Machine-learning estimates:

MgSr5O6 (P63cm) / ML-HSE / predicted E_gap: 4.45 eV
Zn6TcO8 (Fm-3m) / ML-HSE / predicted E_gap: 2.55 eV
ZrSiAs2PIr2 (Pbam) / ML-HSE / predicted E_gap: 0.00 eV
MgLa2TiWO9 (P21) / ML-HSEsol / predicted E_gap: 4.45 eV
CdZnTi2As4 (I-4) / ML-HSE06+D3 / predicted E_gap: 1.12 eV
YLuTe3O9 (P-1) / ML-HSE / predicted E_gap: 4.52 eV
C9K14Br2O2 (P-1) / ML-HSE / predicted E_gap: 2.70 eV
SrCa2(AsO4)2 (R-3) / ML-HSE / predicted E_gap: 6.04 eV
FrCsF4 (C2/c) / ML-HSE / predicted E_gap: 3.89 eV
Be2Ga4SnGeN8 (C2221) / ML-HSE / predicted E_gap: 3.23 eV
PbSi3C4 (P-43m) / ML-HSE06 with spin-orbit coupling / predicted E_gap: 1.84 eV
Zn2CdAs2 (P63/mmc) / ML-HSE / predicted E_gap: 0.05 eV
Ca3Tb2O6 (P42/mnm) / ML-HSE (remark: 4f levels left out) / predicted E_gap: 4.81 eV
Cd2PtO4 (P2/c) / ML-HSE / predicted E_gap: 2.23 eV
CdAlSbSe (I212121) / ML-GW (G0W0 from HSE06) / predicted E_gap: 1.71 eV
NaPaTe2 (R-3m) / ML-HSE06 with spin-orbit coupling / predicted E_gap: 0.05 eV
Sn16H26Cl2N2O16 (P-1) / ML-HSE / predicted E_gap: 2.81 eV
Cu3SnAs2H18C3Cl4 (P2/m) / ML-HSE / predicted E_gap: 2.50 eV
Ca2AlAsO6 (P21/c) / ML-HSE / predicted E_gap: 4.79 eV
CsLuSe2O8 (P21) / ML-PBE0 / predicted E_gap: 6.78 eV
Sc3CuGeS7 (P-1) / ML-HSE / predicted E_gap: 2.25 eV
C4H6F4O2 (P21/c) / ML-HSE / predicted E_gap: 8.22 eV
Cs8KSb2P (P321) / ML-HSEsol / predicted E_gap: 0.82 eV
C4H16N2O8S2Co (C2/m) / ML-HSE / predicted E_gap: 5.01 eV
K4Ba6Li6Mg4Se15 (R3) / ML-HSE / predicted E_gap: 3.37 eV
Na2HgPtO4 (P2/c) / ML-HSE / predicted E_gap: 2.48 eV
C10H8I2N2Pd (C2/c) / ML-HSE / predicted E_gap: 2.72 eV
CdGa3P8Se (P63/mmc) / ML-HSE / predicted E_gap: 0.04 eV
CsCuF5 (P4/mmm) / ML-HSE / predicted E_gap: 2.05 eV
SrSnTeO6 (P312) / ML-HSE / predicted E_gap: 4.65 eV
Be3TeS2 (P31) / ML-DD-RSH-CAM with spin-orbit coupling / predicted E_gap: 3.59 eV
Zr2S3 (C2/m) / ML-HSE / predicted E_gap: 0.00 eV